Estimated by a model fitted to DFT

With estimated r²SCAN+rVV10, we obtain for a Mg(10-11)/V(110) stack an ideal work of separation (W_sep) of 2.59 J/m². Calculations on a Nb3S4(10-10)/Na3OCl(100) stack with estimated r²SCAN+rVV10 (remark: this method failed a lab check: work of separation) yield an ideal work of separation (W_sep) of 1.74 J/m².